Machine-learning estimates, not calculations

crystal  space group  case  functional  result
ferroelectric orthorhombic hafnium dioxide  -  F_O–Mn_Hf complex  ML-DFT-HSE06  pair binding energy (energy released on pairing) for F_O′ + Mn_Hf′′′ → (F_O–Mn_Hf)′′′′ 0.36 eV
baddeleyite (zirconium oxide)  -  C_Zr–Zn_Zr complex  ML-predicted DFT-HSE06  pair binding energy (energy released on pairing) for C_Zr^{×} + Zn_Zr^{×} → (C_Zr–Zn_Zr)^{×} 1.26 eV
alpha-quartz silicon dioxide  -  Cu_Si–Fe_i complex  surrogate DFT-HSE06  pair binding energy (energy released on pairing) for Cu_Si′ + Fe_i^{•} → (Cu_Si–Fe_i)^{×} 3.33 eV
θ-Al2O3  C2/m  F on O's site next to Ge on Al's site  surrogate DFT-HSE06  pair binding energy (energy released on pairing) for neutral pair from neutral constituents 3.29 eV
rutile stannic oxide  -  Fe at an interstitial site neighboring vanadium at an interstitial site  ML-predicted DFT-HSE06  pair binding energy (energy released on pairing) for Fe_i^{×} + vanadium_i^{×} → (Fe_i–vanadium_i)^{×} 0.9 eV
Si (silicon)  -  Bi_Si–Co_i complex  estimated DFT-HSE06  pair binding energy (energy released on pairing) for Bi_Si^{•} + Co_i^{×} → (Bi_Si–Co_i)^{•} -0.03 eV
4H-silicon carbide  -  F_C–Ru_Si complex  ML-predicted DFT-HSE06  pair binding energy (energy released on pairing) for neutral pair from neutral constituents 2.5 eV
hexagonal lanthanum(III) oxide  -  Cd_La–Zr_La complex  surrogate DFT-HSE06  pair binding energy (energy released on pairing) for Cd_La′′′ + Zr_La′ → (Cd_La–Zr_La)′′′′ 0.16 eV